Machine-learning estimates, not calculations

compound  symmetry  case  theory  result
rhombohedral lanthanum aluminate  #167  yttrium substituting for lanthanum neighboring lithium substituting for lanthanum  estimated hybrid DFT (HSE06)  E_bind (> 0 is attractive) for Li_{La}′′ + Y_{La}^{×} -> (Li_{La}–Y_{La})′′ 0.07 eV
monoclinic HZO  #7  tungsten substituting for hafnium neighboring tantalum substituting for hafnium, an ordered alloy  ML-hybrid DFT (HSE06)  E_bind (> 0 is attractive) for Ta_{Hf}^{•} + W_{Hf}^{•} -> (Ta_{Hf}–W_{Hf})^{••} 0.05 eV
wurtzite GaN  P63mc  Cd on Ga's site next to Zr on Ga's site  ML-predicted hybrid DFT (HSE06)  E_bind (> 0 is attractive) for Cd_{Ga}′ + Zr_{Ga}^{•} -> (Cd_{Ga}–Zr_{Ga})^{×} 0.57 eV
β-gallium oxide  -  lithium interstitial neighboring interstitial gallium  ML-estimated hybrid DFT (HSE06)  E_bind (> 0 is attractive) for Fermi level at the conduction band minimum -0.02 eV
2H-tungsten diselenide  -  rhenium substituting for tungsten neighboring indium substituting for tungsten  ML-estimated hybrid DFT (HSE06)  E_bind (> 0 is attractive) for In_{W}′′ + Re_{W}^{•} -> (In_{W}–Re_{W})′ 0.83 eV
silicon  -  silicon vacancy neighboring strontium at a substitutional site  estimated hybrid DFT (HSE06)  E_bind (> 0 is attractive) for Fermi level at the conduction band minimum 3.46 eV
theta-alumina  -  hydrogen interstitial neighboring a carbon interstitial  surrogate hybrid DFT (HSE06)  E_bind (> 0 is attractive) for neutral pair from neutral constituents 2.65 eV
monoclinic IGZO  #10  scandium substituting for gallium neighboring lithium substituting for zinc, an ordered alloy  estimated hybrid DFT (HSE06)  E_bind (> 0 is attractive) for neutral pair from neutral constituents 0.03 eV
cubic BAs  F-43m  Cl on As's site next to Cu on B's site  surrogate hybrid DFT (HSE06)  E_bind (> 0 is attractive) for Cl_{As}^{•} + Cu_{B}′ -> (Cl_{As}–Cu_{B})^{×} 2.54 eV
monoclinic ZrO2  P21/c  In on Zr's site next to Zn on Zr's site  ML-hybrid DFT (HSE06)  E_bind (> 0 is attractive) for neutral pair from neutral constituents 0.99 eV
zinc-blende InP  F-43m  C on P's site next to Nb on In's site  ML-hybrid DFT (HSE06)  E_bind (> 0 is attractive) for neutral pair from neutral constituents 1.47 eV
2H-tungsten disulfide  #194  nitrogen substituting for sulfur neighboring lanthanum substituting for tungsten  estimated hybrid DFT (HSE06)  E_bind (> 0 is attractive) for La_{W}′ + N_{S}′ -> (La_{W}–N_{S})′′ 0 eV
zinc blende GeSi  #216  potassium interstitial neighboring the germanium vacancy, an ordered alloy  surrogate hybrid DFT (HSE06)  E_bind (> 0 is attractive) for V_{Ge}′ + K_{i}^{•} -> (V_{Ge}–K_{i})^{×} 1.15 eV
ferroelectric orthorhombic hafnium oxide  -  niobium substituting for hafnium neighboring niobium substituting for hafnium  ML-estimated hybrid DFT (HSE06)  E_bind (> 0 is attractive) for Nb_{Hf}^{•} + Nb_{Hf}^{•} -> (Nb_{Hf}–Nb_{Hf})^{••} 0.06 eV
anatase titanium dioxide  #141  chlorine interstitial neighboring yttrium substituting for titanium  ML-predicted hybrid DFT (HSE06)  E_bind (> 0 is attractive) for neutral pair from neutral constituents 2.14 eV
4H-silicon carbide  -  cobalt interstitial neighboring gallium substituting for silicon  ML-estimated hybrid DFT (HSE06)  E_bind (> 0 is attractive) for Ga_{Si}′ + Co_{i}^{••} -> (Ga_{Si}–Co_{i})^{•} 1.32 eV
α-quartz germanium dioxide  #152  manganese interstitial neighboring tin substituting for germanium  estimated hybrid DFT (HSE06)  E_bind (> 0 is attractive) for Sn_{Ge}^{×} + Mn_{i}′ -> (Sn_{Ge}–Mn_{i})′ 0.61 eV
cuprite (cuprous oxide)  -  manganese interstitial neighboring oxygen on the copper site  ML-estimated hybrid DFT (HSE06)  E_bind (> 0 is attractive) for O_{Cu}^{×} + Mn_{i}^{•} -> (O_{Cu}–Mn_{i})^{•} 2.88 eV
aluminum arsenide  -  phosphorus substituting for arsenic neighboring fluorine substituting for arsenic  ML-estimated hybrid DFT (HSE06)  E_bind (> 0 is attractive) for F_{As}′′ + P_{As}^{×} -> (F_{As}–P_{As})′′ 0.36 eV
cubic diamond (carbon)  -  lithium interstitial neighboring oxygen at a substitutional site  ML-hybrid DFT (HSE06)  E_bind (> 0 is attractive) for neutral pair from neutral constituents 4.55 eV
2H-molybdenum disulfide  -  zirconium substituting for molybdenum neighboring zirconium substituting for molybdenum  ML-estimated hybrid DFT (HSE06)  E_bind (> 0 is attractive) for Zr_{Mo}′′ + Zr_{Mo}′′ + h⁺ -> (Zr_{Mo}–Zr_{Mo})′′′ -0.88 eV
gallium arsenide  -  zinc substituting for gallium neighboring fluorine substituting for arsenic  ML-predicted hybrid DFT (HSE06)  E_bind (> 0 is attractive) for neutral pair from neutral constituents 1.52 eV
quartz (silica)  #154  zinc substituting for silicon neighboring nitrogen substituting for oxygen  ML-hybrid DFT (HSE06)  E_bind (> 0 is attractive) for N_{O}^{×} + Zn_{Si}^{×} -> (N_{O}–Zn_{Si})^{×} 2.73 eV
germanium  -  nitrogen at a substitutional site neighboring silver at a substitutional site  surrogate hybrid DFT (HSE06)  E_bind (> 0 is attractive) for neutral pair from neutral constituents 1.76 eV